1. calcium pyroniobate (Ca$_{2}$Nb$_{2}$O$_{7}$) (Cmc2$_{1}$, no. 36), (010) facet: ML-r2SCAN+rVV10 ionization potential (IP) 7.06 eV
2. ordered Na$_{0.5}$Li$_{0.5}$CdBrSe (P$\bar{3}$m1, no. 164), (01$\bar{1}$1) facet: ML-r2SCAN+rVV10 ionization potential (IP) 5.70 eV
3. manganese(II) arsenate (Mn$_{3}$(AsO$_{4}$)$_{2}$) (P2$_{1}$/c, no. 14), (100) facet: ML-r2SCAN ionization potential (IP) 6.20 eV
4. Bi3AsS3 (P21/m), (10-3) surface: ML-r2SCAN+rVV10 ionization potential (IP) 5.07 eV
5. CaSiP2 (I-42d), (110) surface: ML-r2SCAN+rVV10 ionization potential (IP) 4.57 eV
6. MgSiO$_{2}$(TeO$_{3}$) (P$\bar{1}$, no. 2), (001) facet: ML-r2SCAN+rVV10 ionization potential (IP) 6.27 eV
7. Ti$_{2}$Ir$_{2}$SnS (I$\bar{4}$2d, no. 122), (110) facet: ML-r2SCAN ionization potential (IP) 4.34 eV
8. BaAlON (Pmc21), (010) surface: ML-r2SCAN+rVV10 ionization potential (IP) 1.82 eV
9. Gd$_{3}$NiAlO$_{7}$ (P6$_{3}$, no. 173), (10$\bar{1}$0) facet: ML-r2SCAN ionization potential (IP) 5.13 eV
10. ullmannite-type BiIrS, (100) facet: ML-r2SCAN ionization potential (IP) 4.75 eV
11. NdErSb$_{2}$O$_{8}$ (Cm, no. 8), (111) facet: ML-r2SCAN+rVV10 (remark: 4f levels left out) ionization potential (IP) 6.72 eV
12. Ca$_{3}$BN$_{3}$ (P4/mmm, no. 123), (110) facet: ML-r2SCAN ionization potential (IP) 2.70 eV